Output of a DFT surrogate for possibly hypothetical materials (not calculations).

crystal	space group	case	functional	remark	result
Y13MgAl2InRh6	P-1	-	ML-r²SCAN	-	shear modulus 26 GPa
B3 C17	R$\bar{3}$	-	ML-r²SCAN	-	shear modulus 176 GPa
S2 Te1	R$\bar{3}$m	point defect $\mathrm{N_{S}}$	ML-HSE06	further charges may be stable	charge-state transition level (1+/0) referenced to the VBM 0.3 eV
Mg$_3$Sc/a-ZrO$_2$ stack	-	-	ML-r²SCAN	a learned potential made the glass; this method failed a lab check	Φ$_m$,eff 3.5 eV
amorphous Ge27Si12S61	-	-	ML-HSE06	a learned potential made the glass	estimated E$_g$ excluding tail states 2.9 eV
(Al$_{0.67}$Y$_{0.25}$La$_{0.08}$)$_2$O$_3$ glass	-	-	ML-r²SCAN with HSE06's shift	a learned potential made the glass; this method failed a lab check	estimated E$_{Tauc}$ 6.0 eV
Ge1 O10 Pb1 V4	P$\bar{4}$m2	for T = 300 K	ML-r²SCAN	-	lattice thermal conductivity without isotope scattering 4 W/(m K)
La2YScP4	P2/m	-	ML-r²SCAN	-	shear modulus 55 GPa
C4H12O10Mg	P-1	-	ML-r²SCAN+rVV10	-	estimated VBM–CBM gap 4.4 eV
NiZr/a-HfO$_2$ stack, with 4.5 O/nm² at the interface	-	-	ML-r²SCAN	a learned potential made the glass	unrelaxed interfacial separation energy per unit area 3.7 J/m2
B1 Co1	P$\bar{6}$m2	one boron and one cobalt atom with their lattice sites swapped, charge: 0	ML-r²SCAN	-	defect formation energy E$_{form}$ of a closely spaced antisite pair 4.9 eV
amorphous Hf84Al8Zr8 oxide	-	-	ML-r²SCAN+rVV10	a learned potential made the glass	energy of formation -3.7 eV per atom
Y4Cu3Rh	P4/mmm	(100) surface	ML-r²SCAN	-	work function 3.6 eV
zirconium-silicon-tellurium-sulfur glass (30 at.% Zr, 12 at.% Si, 51 at.% Te and 7 at.% S)	-	-	ML-r²SCAN+rVV10	a learned potential made the glass	energy of formation -0.6 eV per atom
Sb2 Se5	Fdd2	-	ML-r²SCAN and r²SCAN+rVV10	-	high-frequency relative permittivity 7.7
AgC6F5	Cmcm	interstitial H	ML-DD-RSH-CAM	further charges may be stable	charge-state transition level (0/1-) referenced to the VBM 3.8 eV
AlN	P63mc	Gd on Al's site	ML-r²SCAN with HSE06 band edges	further charges may be stable; 4f levels left out	charge-state transition level (1+/0) referenced to the VBM 0.4 eV
As3 Mn3 Na3 S15 Sm1	P6$_3$/m	-	ML-r²SCAN+U	4f levels left out	estimated VBM–CBM gap 1.2 eV
Ti2Si	I4/mcm	(101) surface	ML-RPBE	-	E$_{ad}$ of C using RPBE 0.9 eV
Ag1 Al1 S2	I$\bar{4}$2d	temperature: 300	ML-r²SCAN+rVV10	-	isotropic average of the lattice thermal conductivity tensor at 300 K without isotopic disorder (phonon Boltzmann equation, r2SCAN meta-GGA) 1.0 W/(m K)
Au2 Hf2 Mg1	P4/mbm	-	ML-r²SCAN	-	free-carrier plasma frequency 3.4 eV
Al1 Li1 O2	R$\bar{3}$m	-	ML-GW (G₀W₀@HSE06)	-	estimated VBM–CBM gap 10.5 eV
PrPt$_2$(100) (Fd$\bar{3}$m) on top of barium stannate (100) (Pm$\bar{3}$m)	-	-	ML-r²SCAN+rVV10	this method failed a lab check	work of interfacial separation 3.1 J/m2
Se2 W1	P6$_3$/mmc	point defect $\mathrm{Se_{W}}$	ML-DD-RSH-CAM	further charges may be stable	charge-state transition level (0/1-) referenced to the VBM 0.8 eV